Approximate values: calculated results with some random noise added.

The E_bind for (P_Si-V_O)^3+ formed from P_Si^+ + V_O^2+ (energy cost of separating the pair) that approximate PBE0 assigns to P on Si's site next to a vacancy of O in HfSiO4 (I41/amd) is -0.9 eV.
Based on approximate PBE0, the E_bind for (F_O-Sr_Zr)^+ formed from F_O^+ + Sr_Zr^0 (energy cost of separating the pair) for F on O's site next to Sr on Zr's site in monoclinic ZrO2 (P21/c) (remark: the host may rearrange around F_O–Sr_Zr(+1); the host may rearrange around Sr_Zr(0)) is estimated at about 0.6 eV.
Property: E_bind for (Ga_Zr-Si_Zr)^+ formed from Ga_Zr^0 + Si_Zr^+ (energy cost of separating the pair); system: Ga on Zr's site next to Si on Zr's site in monoclinic ZrO2 (P21/c) (remark: the host may rearrange around Ga_Zr–Si_Zr(+1)); approximate DFT (r2SCAN) value: about 0.9 eV.
Approximate hybrid DFT (HSE06) | a lanthanum–hydrogen defect pair (La_Sr–H_i) in tetragonal strontium titanate (remark: sensitive to the host's soft mode; the perfect host can distort, which the reference lacks) | E_bind for E_F = E_v + E_g/2 (energy cost of separating the pair) | 0.06 eV
Next is a gallium–germanium defect pair (Ga_Al–Ge_Al) in 2H-aluminum nitride, where approximate DFT (r2SCAN) puts the E_bind for (Ga_Al-Ge_Al)^- formed from Ga_Al^0 + Ge_Al^- (energy cost of separating the pair) at about 0.10 eV.
Question: For a tellurium–vacancy defect pair (Te_P–V_P) in zinc-blende gallium phosphide (remark: Te_P–v_P can rearrange into a lower defect; v_P can rearrange into a lower defect), what is the E_bind for (Te_P-V_P)^2+ formed from Te_P^+ + V_P^+ (energy cost of separating the pair) in approximate hybrid DFT (HSE06)? Answer: -0.20 eV.
Note that the approximate DFT (r2SCAN) E_bind for (As_B-C_As)^- formed from As_B^0 + C_As^- (energy cost of separating the pair) for As on B's site next to C on As's site in cubic BAs (F-43m) (remark: As_B–C_As can rearrange into a lower defect) is about 0.8 eV.
The approximate DFT (r2SCAN) result for the E_bind for (Ge_Ga-Mn_Ga)^0 formed from Ge_Ga^+ + Mn_Ga^- (energy cost of separating the pair) of a germanium–manganese defect pair (Ge_Ga–Mn_Ga) in α-gallium nitride is about 0.55 eV.
Entry for Ga on Si's site next to P on Si's site in diamond cubic Si (Fd-3m): approximate DFT (r2SCAN) E_bind for (Ga_Si-P_Si)^0 formed from Ga_Si^- + P_Si^+ (energy cost of separating the pair) = 0.65 eV.
For the E_bind for (Ga_Si-Mg_Si)^3- formed from Ga_Si^- + Mg_Si^2- (energy cost of separating the pair) for a gallium–magnesium defect pair (Ga_Si–Mg_Si) in α-quartz silica (P3_221) (remark: Ga_Si–Mg_Si(-3) may not be converged), the approximate PBE0 value is about -2.24 eV.
Evaluating the E_bind for (S_O-O_i)^0 formed from S_O^0 + O_i^0 (energy cost of separating the pair) for a sulfur–oxygen defect pair (S_O–O_i) in low quartz (silica) with approximate hybrid DFT (HSE06) gives 3.24 eV.
[approximate DFT (r2SCAN)] The E_bind for (Cl_C-O_i)^0 formed from Cl_C^0 + O_i^0 (energy cost of separating the pair) for a chlorine–oxygen defect pair (Cl_C–O_i) in 4H-silicon carbide is about 2.66 eV.
System: a carbon–oxygen defect pair (C_N–O_N) in cubic boron nitride; functional: approximate hybrid DFT (HSE06); E_bind for n-type limit, E_F = E_c (energy cost of separating the pair): 0.01 eV.
The approximate DFT (r2SCAN) value of the E_bind for (V_Si-H_i)^2- formed from V_Si^3- + H_i^+ (energy cost of separating the pair) for a vacancy of Si next to interstitial H in alpha-quartz SiO2 (P3221) (remark: v_Si(-3) may not be converged) is about 5.10 eV.
